ML estimates for materials that may not exist:

When AlN(0001) covered by Co is calculated with ML-r2SCAN, the interface energy is 3.34 J/m².

We ran ML-r2SCAN and r2SCAN+rVV10 on orthorhombic HgZn<sub>2</sub>S<sub>3</sub> in Cmc2<sub>1</sub>, no. 36 and found that its electronic permittivity is 6.22.

We ran an ML model of a dielectric-dependent hybrid+SOC on a β-Al<sub>0.5</sub>In<sub>0.25</sub>Ga<sub>1.25</sub>O<sub>3</sub>/β-(Al<sub>x</sub>Ga<sub>1−x</sub>)<sub>2</sub>O<sub>3</sub> (x = 0.25) heterostructure, (010) orientation, at the in-plane lattice constant of β-Ga<sub>2</sub>O<sub>3</sub> (remark: this method failed a lab check) and found that its electron barrier from the first layer into the second is 0.25 eV.

We ran ML-r2SCAN on amorphous Sc70Si26Mg4 oxide (remark: a learned potential made the glass) and found that its formation energy is -3.41 eV/atom.

We ran ML-r2SCAN on Na2AgIrCl6 in R3 and found that its hole mass is 4.1 m_e.

We ran ML-r2SCAN and r2SCAN+rVV10 on SrLaAgTeS2 in Cmcm and found that its static dielectric constant is 14.0.

We ran ML-r2SCAN on crystalline V3WN4 on amorphous ZrO2 (remark: a learned potential made the glass; this method failed a lab check) and found that its effective work function is 3.78 eV.

We ran ML-HSE06 on a vacant phosphorus site in hexagonal MgBe<sub>2</sub>AlP<sub>3</sub> in P6<sub>3</sub>mc, no. 186 (remark: further charges may be stable) and found that its transition level above valence band (0/-1) is 1.49 eV.

When amorphous Al0.6Si0.4O1.7 on Si is calculated with ML-r2SCAN with hybrid band edges, after melting in r2SCAN (remark: this method failed a lab check), the electron barrier is 2.03 eV.

We ran ML-HSE06 on a learned potential's paths on interstitial titanium diffusion in monoclinic Ga<sub>4</sub>Ti<sub>7</sub>O<sub>20</sub> in C2/m, no. 12 (ion charge: 2, path: the easiest) and found that its migration barrier is 1.79 eV.

When As and Al on each other's sites in cubic Al<sub>8</sub>As<sub>7</sub>P in F-43m, no. 216 (charge: 0) is calculated with ML-r2SCAN+rVV10, the energy to exchange two nearby atoms is 3.29 eV.

When tetragonal SrAl<sub>14</sub>In<sub>8</sub>Ag<sub>16</sub> in P4/mbm, no. 127 is calculated with ML-r2SCAN, the plasma frequency is 4.31 eV.

When tetragonal Fe<sub>5</sub>Au<sub>2</sub>Zn in I4/mmm, no. 139 is calculated with ML-r2SCAN, the plasma frequency is 5.64 eV.

When NiAl(110) in contact with SnO<sub>2</sub>(101) (rutile type) is calculated with ML-r2SCAN+rVV10 with HSE06 band edges, the electron barrier is -0.22 eV.

We ran ML-r2SCAN on orthorhombic Sc<sub>3</sub>Cu in Pnma, no. 62 and found that its mean linear thermal expansion at 300 K is 11.0 ppm/K.

When cubic VS<sub>2</sub> (311) in Fd-3m, no. 227 is calculated with ML-r2SCAN, the work function is 5.72 eV.

When rhombohedral Ti<sub>2</sub>ZnW<sub>2</sub> (01-18) in R-3m, no. 166 is calculated with ML-PBEsol, the surface energy is 2.54 J/m².

When rhombohedral LuBiS<sub>3</sub> in R3c, no. 161 is calculated with ML-r2SCAN (remark: without LO-TO splitting), the highest zone-center phonon is 312 cm⁻¹.

When monoclinic PbAl<sub>2</sub>SiO<sub>6</sub> in C2/c, no. 15 is calculated with ML-r2SCAN, the electron effective mass is 1.14 electron masses.

We ran ML-RPBE on the (001) surface of Mg2TiIn3 in P4/mmm and found that its adsorption energy of O by RPBE is -1.76 eV.

When Sr3Ta6Sn4O26 in P-62m is calculated with ML-r2SCAN, the electronic permittivity is 4.15.

We ran ML-DD-RSH-CAM on a vacant fluorine site in hexagonal BaGa(BO<sub>3</sub>)F<sub>2</sub> in P-62c, no. 190 (remark: further charges may be stable) and found that its transition level above valence band (+1/0) is 7.37 eV.

We ran ML-r2SCAN with HSE06 band edges on a molybdenum dopant on a vanadium site in monoclinic Sr<sub>2</sub>V<sub>2</sub>O<sub>7</sub> in C2/m, no. 12 (remark: further charges may be stable) and found that its transition level above valence band (+1/0) is 3.80 eV.

We ran ML-r2SCAN+rVV10 on orthorhombic Ni<sub>3</sub>Pt<sub>4</sub> (017) in Immm, no. 71 and found that its work function is 5.24 eV.